These calculated values have been blurred a little, so none is exact

approximate r2SCAN gives Li atom at an interstitial site in charge state +1 in LaAlO3 (R-3c) (rhombohedral) an energy barrier for diffusion (excluding formation) (in all three dimensions) of 0.04 eV.

approximate HSE06 predicts that Ta_i with charge +2 in YOF (rhombohedral, unpaired electrons: 1) (remark: In r2SCAN the search met a form with two or more host atoms on other elements' sites, 2.2 eV under the path's top) has an energy barrier for diffusion (excluding formation) (within the (0 0 1) plane) of 3.76 eV.

approximate r2SCAN gives Mn atom at an interstitial site carrying total charge +2 in wurtzite AlN (unpaired electrons: 5) a diffusion barrier (within the (0 0 1) plane) of 0.92 eV.

approximate HSE06 predicts that interstitially diffusing Br carrying total charge -1 in α-Al2O3 has a kinetic barrier to long-range diffusion (in all three dimensions) of 1.49 eV.

approximate r2SCAN gives vacancy-mediated vanadium diffusion on the Pt sublattice in cubic platinum (Fm-3m) (fcc) (remark: In r2SCAN the guest polarises the host, so that the supercell has 14 Bohr magnetons at the lowest form, and 4 at the saddle) a migration energy (E_m) for three-dimensional transport of 1.38 eV.

approximate r2SCAN gives Cu_Ta with a neighbouring V_Ta in TaN (WC-type) (remark: 2 of the search's elastic bands or relaxations gave no result, which could hide a lower path) a migration barrier (within the (0 0 1) plane) of 2.64 eV.

approximate r2SCAN gives mobile interstitial Ti in the +2 charge state in YF3 (orthorhombic, unpaired electrons: 2) a hopping barrier for long-range diffusion (along [0 1 0]) of 0.93 eV.

approximate r2SCAN predicts that diffusing Mg interstitials [+2] in zinc-blende AlAs has a migration barrier (in all three dimensions) of 1.31 eV.

approximate DFT (r2SCAN) gives interstitial vanadium diffusion in ordered crystalline indium gallium zinc oxide (net charge +4, unpaired electrons: 1) (remark: In r2SCAN a form with the displaced host atom further from the guest, or the host further rearranged, lies up to 0.4 eV below the lowest compact form) a migration barrier E_m in the [0 1 0] direction of 1.58 eV.

approximate r2SCAN gives interstitially diffusing Cr [0] in SnO (P4/nmm) (tetragonal, unpaired electrons: 2) (remark: At the lowest form or the saddle a carrier is only weakly bound, and spreads over much of the supercell; If the spin changes on the way, to 4 unpaired electrons, the barrier in r2SCAN in the smaller cell could be as low as 1.52 eV) a kinetic barrier to long-range diffusion (within the (0 0 1) plane) of 2.22 eV.

approximate HSE06 predicts that interstitial Ar diffusion in GaAs (F-43m) (zinc-blende, charge 0) has a migration energy (in all three dimensions) of 1.68 eV.

approximate r2SCAN gives Cl_Se bound to a nearest-neighbour Se vacancy carrying total charge +1 in WSe2 (bulk 2H) a migration barrier (within the (0 0 1) plane) of 2.94 eV.

approximate r2SCAN gives interstitially diffusing He in orthorhombic NiSi a migration enthalpy (along [0 1 0]) of 0.71 eV.

approximate r2SCAN predicts that Ga(Ti) diffusing via V(Ti) in TiC (rock-salt) (remark: The search reached its limit of time before it had tried every likely hop, so a lower path is likelier than usual; In r2SCAN the search met a form with two or more host atoms on other elements' sites, 3.9 eV under the path's top; The C atoms round a vacancy of Ti can bond to each other in many ways, of which a search meets only some) has a kinetic barrier to long-range diffusion (in all three dimensions) of 7.41 eV.

approximate r2SCAN predicts that the +3 state of interstitial Ga in HfSiO4 (zircon-type) has a migration barrier (along [0 0 1]) of 0.02 eV.

approximate DFT (r2SCAN) predicts that vanadium migration by the interstitial mechanism in HfO2 (P21/c) (monoclinic, charge +2, unpaired electrons: 3) has a barrier to migration in the [1 0 1] direction of 2.95 eV.